These calculated values have been blurred a little, so none is exact

## monoclinic HfO2 (P21/c), complex of nitrogen substituting for oxygen and substitutional strontium on the hafnium sublattice
approximate HSE06 results
binding energy (positive if they attract) (N_O(+4) + Sr_Hf(-2) → N_O–Sr_Hf(+2)): 2.74 eV